formula & space group & system & theory & remark & result \\
\hline
cobalt in platinum at 750 K & - & - & ML-r2SCAN & - & grain boundary segregation free energy 0.0 eV \\
hexagonal Mg$_{2}$Ni$_{12}$P$_{7}$ & P$\bar{6}$ & - & ML-r2SCAN & - & enthalpy of formation -0.6 eV/atom \\
F-43m YNiSb(110) on P-3m1 Hf2N2S(0001) & - & - & ML-r2SCAN+rVV10 with HSE06 band edges & - & barrier height for holes going from the film to the substrate 1.4 eV \\
monoclinic ScIn$_{7}$O$_{12}$ & C2/c & - & ML-HSE06 & - & high-frequency dielectric constant 4.0 \\
La & P63/mmc & dilute Ca solute & ML-r2SCAN & - & heat of solution with respect to the pure elemental solute 0.2 eV \\
(010) triclinic YTi$_{2}$B$_{4}$Pd$_{7}$Au$_{2}$ surface & P1 & - & ML-BEEF-vdW, on RPBE's structures & - & ΔE$_{ads}$ of H* (DFT, BEEF-vdW) -0.3 eV \\
monoclinic Cs$_{5}$SiBiAs$_{2}$ & P2$_{1}$/m & - & ML-r2SCAN+rVV10 & - & direction-averaged phonon thermal conductivity of the isotopically pure crystal at room temperature from the Boltzmann transport equation with r2SCAN 0.28 W m-1 K-1 \\
amorphous (Al$_{2}$O$_{3}$)$_{0.237}$(SiO$_{2}$)$_{0.421}$(ZnO)$_{0.263}$(In$_{2}$O$_{3}$)$_{0.079}$ & - & - & ML-r2SCAN+rVV10 & a learned potential made the glass & dens. 3.7 g/cc \\
crystalline Zr3NiN4 on amorphous HfO2 & - & - & ML-r2SCAN & a learned potential made the glass; this method failed a lab check & EWF 3.7 eV \\
cubic AgBr(100) grown on cubic Si(100) & - & - & ML-r2SCAN+rVV10 with HSE06 band edges & - & barrier height for holes going from the film to the substrate -0.8 eV \\
Ru(0001) on Ta3N5(110) (pseudobrookite structure) & - & - & ML-r2SCAN+rVV10 & this method failed a lab check & work of interfacial separation per unit area 2.3 J/m^2 \\
Sr3Te2O9 & P63/mmc & (10-11) surface & ML-r2SCAN & - & VBM depth below vacuum 5.8 eV \\
monolayer BiOBr on Cu(110) & - & - & ML-r2SCAN+rVV10 with HSE06 band edges & this method failed a lab check & n-type Schottky barrier -0.6 eV \\
junction between CdSTe (Te content 25%) and InAsP (P content 31.25%) (substrate: ZnTe(001)) & - & - & ML-HSE06 with spin–orbit coupling & this method failed a lab check & barrier height for holes going from the first layer to the second layer -0.6 eV \\
Fm-3m SrO(100) on F-43m ScPdSb(110) & - & - & ML-r2SCAN+rVV10 with HSE06 band edges & - & barrier height for holes going from the film to the substrate -3.4 eV \\
(001) orthorhombic WCuSi surface & Pnma & - & ML-r2SCAN & - & electron work function 4.6 eV \\